ML-r2SCAN+rVV10 gives CoAl(110) in contact with Nb2C(0001) (anti-CdI2 type) (remark: this method failed a lab check) a work of separation of 4.77 J/m². ML-r2SCAN with HSE06's shift gives amorphous Hf40Al32As20Zn8 oxide (remark: a learned potential made the glass; this method failed a lab check) an estimated Tauc gap of 5.07 eV. ML-r2SCAN+rVV10 predicts that a neutral Se vacancy defect (Vac(Se)) in SrCaSeS [R3m] (Se-rich regime) has a defect formation energy of 5.28 eV. ML-HSE gives HfBi6Te2 [P-3m1] an estimated band gap of 0.00 eV. ML-r2SCAN+rVV10 predicts that BiCu3SnS4 (110) [P-42m] has a surface energy of 0.46 J/m². an ML model of the study of adsorption in HSE06+D4 (starting from r2SCAN's structures) gives the (100) surface of Th4C3 [Pm-3m] an adsorption energy of H by HSE06+D4 of -0.99 eV. ML-r²SCAN gives the (010) surface of CsGeSbO5 [C2/c] an ionization potential of 5.85 eV. ML-r2SCAN+rVV10 predicts that a neutral S vacancy defect (Vac(S)) in Ce3AlS6 [Cmc21] (S-rich regime) has a defect formation energy of 4.15 eV. ML-r2SCAN with HSE06 band edges gives CdZnTe2(001) contacted by Sc3RuC4 (remark: this method failed a lab check) an electron barrier of 0.39 eV. ML-r²SCAN predicts that La9Nb77Sc14 metallic glass (remark: a learned potential made the glass) has a density of 7.24 g/cm³. ML-r²SCAN predicts that CsNaThF6 [P-3] has a mean electron mass of 5.6 electron masses. ML-r2SCAN+rVV10 gives I41/amd YSi2(101) on I4/mmm SrO2(001) (remark: this method failed a lab check) a work of separation of 5.47 J/m². ML-r²SCAN gives BiNBr3 [C2/c] a mean electron mass of 2.46 electron masses. ML-r2SCAN+rVV10 gives a-Ge19Se11Si39Te31 (remark: a learned potential made the glass) a density of 4.24 g/cm³. ML-r2SCAN+rVV10 gives amorphous Si44Se40Al16 oxide (remark: a learned potential made the glass) a formation energy of -2.26 eV/atom. ML-HSE predicts that an O vacancy defect (Vac(O)) in magnesium manganese(III) oxide [C2/c] (remark: further charges may be stable) has a transition level above valence band (+1/0) of 1.46 eV. ML-HSE gives Ba6Mn5O13 [C2] an estimated band gap of 2.81 eV. ML-r2SCAN+rVV10 with HSE06 band edges gives Mo3Si(100) deposited on Ba2PbO4(001) (remark: this method failed a lab check) an electron barrier of -0.28 eV. ML-r²SCAN gives SiO2/HfO2 (amorphous, oxide dipole layer with Ga/Th = 75/25) (remark: a learned potential made the glass; this method failed a lab check; the HfO2 is largely crystalline) a threshold shift of 0.017 V. ML-r²SCAN gives Li2CaInF7 [Fmmm] a static permittivity of 7.4. ML-r2SCAN with HSE06's shift gives amorphous Cu75Si13Lu12 oxide (remark: a learned potential made the glass; this method failed a lab check) an estimated Tauc gap of 3.53 eV. ML-DD-RSH-CAM gives a Bi substitutional on Ge (Bi(Ge)) in ordered Ge0.4375Si0.5625 [Pm] (remark: further charges may be stable) a transition level above valence band (0/-1) of 0.91 eV. ML-r²SCAN predicts that BaMg7O8 (01-12) [P3m1] has an ionization potential of 4.24 eV. ML-r²SCAN gives caesium sulphate [Cmce] an estimated band gap of 5.74 eV.